# ML estimates for real and hypothetical materials

We ran ML-r2SCAN on La2HfAlC (P4/mmm, no. 123) and found that its G is 55 GPa. When Sc2Ti6N (R-3m, no. 166) is calculated with ML-r2SCAN, the G is 51 GPa. We ran ML-r2SCAN on Nb4SiS4 (I4/mcm, no. 140) and found that its G is 17.4 GPa. When Ga4Rh2O9 (P-3c1, no. 165) is calculated with ML-r2SCAN, the G is 97 GPa. When Pd5ZnS (P4/mmm, no. 123) is calculated with ML-PBEsol, the G is 58 GPa. We ran ML-r2SCAN on ordered ZnSiAs0.5P1.5 (P222_1, no. 17) and found that its G is 57 GPa. We ran ML-r2SCAN on MnZn6Pd2 (C2/m, no. 12) and found that its G is 41.4 GPa. When NaIn5Te6 (P-3m1, no. 164) is calculated with ML-r2SCAN+rVV10, the G is 18.9 GPa. When CaLa2MgO5 (Pna21) is calculated with ML-r2SCAN, the G is 60 GPa. When Cu3PtS2 (P1, no. 1) is calculated with ML-r2SCAN, the G is 27.0 GPa. We ran ML-r2SCAN+rVV10 on Ir2NiAs (P21/m) and found that its G is 76 GPa. We ran ML-r2SCAN on Ta2Sn2Bi4S4O21 (P2/c, no. 13) and found that its G is 27.4 GPa. We ran ML-r2SCAN on MoBe (Cmcm, no. 63) and found that its G is 154 GPa. When La3Al6C2N (C2/m) is calculated with ML-r2SCAN, the G is 62 GPa. We ran ML-r2SCAN+rVV10 on Rb2Ra5Te7Mo3Cl2 (P-3m1, no. 164) and found that its G is 11.5 GPa. When P2S11 (P1, no. 1) is calculated with ML-r2SCAN+D4, the G is 5.1 GPa. When Os19B2Cs30Br6 (P-1, no. 2) is calculated with ML-r2SCAN+rVV10, the G is 6.4 GPa. We ran ML-r2SCAN on Ca2Ni4GaGe3 (P-4m2, no. 115) and found that its G is 39.9 GPa. We ran ML-r2SCAN+rVV10 on AgHgBr3 (Pmn2_1, no. 31) and found that its G is 5.4 GPa. When Co2SiO6 (P42/mnm) is calculated with ML-HSE06, the G is 166 GPa. We ran ML-r2SCAN on Tb3Zr2Mn12Nb14Al24 (R3m, no. 160) and found that its G is 91 GPa. We ran ML-r2SCAN on Al35SiAs18P18 (Pm) and found that its G is 44.3 GPa. When Ti7Co17Bi3O39 (Pmmm, no. 47) is calculated with ML-r2SCAN, the G is 72 GPa. When LaPdCuAl5 (Imm2, no. 44) is calculated with ML-r2SCAN, the G is 61 GPa. We ran ML-r2SCAN on YZrC2 (R-3m, no. 166) and found that its G is 110 GPa. We ran ML-r2SCAN on Ba2In6Sn (P-3m1) and found that its G is 16.4 GPa. When BiIn4SnSe8 (R3m) is calculated with ML-r2SCAN+rVV10, the G is 9.6 GPa. We ran ML-r2SCAN on BaAgZnF6 (C2, no. 5) and found that its G is 14.6 GPa. We ran ML-r2SCAN on Fe5AlB4 (Amm2, no. 38) and found that its G is 149 GPa. When La6Sc9Zn5Au10 (P-3m1, no. 164) is calculated with ML-r2SCAN, the G is 21.8 GPa. When Fe3Pd2CuAl3 (P-62m) is calculated with ML-r2SCAN, the G is 56 GPa. When Sr3Al3Ge2TaO14 (P6_3mc, no. 186) is calculated with ML-r2SCAN, the G is 58 GPa.